Rb3KS2 in P2_1/m (temperature: 300) was studied in ML-r²SCAN+rVV10, where its average lattice thermal conductivity κ_L at 300 K without isotope scattering (Boltzmann transport equation, r2SCAN) equals 0.83 W/m-K.
Within ML-DFT-r2SCAN, Ca8La3Cu9Ag27Rh in P-3m1 is found to have a shear modulus of 24.9 GPa.
Within ML-DFT-r2SCAN, V2Ga6MoPd3 in P4/mmm is found to have a ΔH_f of -0.37 eV/atom.
Within ML-r²SCAN+rVV10, Rh(001) on YB2(10−11) (aluminium diboride structure) (remark: this method failed a lab check) is found to have a work of separation of 4.45 J m⁻².
Within ML-DFT-r2SCAN, the ZrPtGe2 (101) surface in P4/nmm is found to have a WF of 4.70 eV.
Within ML-DFT-r2SCAN, NbPt on amorphous SiO2 (remark: a learned potential made the glass; this method failed a lab check) is found to have a Φ_m,eff of 4.32 eV.
CuSe2 on β-Ga2O3(100) was studied in ML-r²SCAN with HSE06 band edges (remark: this method failed a lab check), where its barrier height Φ_Bn equals 1.31 eV.
The (310) surface of Sc3MgPd2 in C2/m was studied in ML-DFT-r2SCAN, where its WF equals 3.60 eV.
Cu(NH3)2I2 in C2/m was studied in ML-r²SCAN+rVV10, where its ΔH_f equals -0.37 eV/atom.
Within ML-r²SCANh, La4Ti5Te3S24 in P1 (remark: without LO-TO splitting) is found to have a highest phonon wavenumber at q = 0 (without LO–TO splitting) of 502 cm⁻¹.
Within ML-r²SCAN+rVV10 with HSE06 band edges, a cubic Al(111)/tetragonal AgAlS2(101) stack (remark: this method failed a lab check) is found to have a barrier height Φ_Bn of 1.32 eV.
Fm-3m KCl(100) on P63/mmc WSe2(0001) was studied in ML-r²SCAN+rVV10 with HSE06 band edges, where its valence band discontinuity ΔE_v (positive if higher in KCl) equals -2.20 eV.
SrCo6Sb3As in P-4m2 was studied in ML-DFT-r2SCAN, where its plasma frequency ω_p equals 2.47 eV.
Within ML-r²SCAN+rVV10, InMoO3 in C2/m is found to have a ΔH_f of -1.85 eV/atom.
Within ML-DFT-r2SCAN, MnMoZn4 in C2/m is found to have a bulk modulus B of 121 GPa.
C10H8CuN2O6PV in P-1 was studied in ML-r²SCAN+rVV10, where its electron band mass equals 19.8 m_e.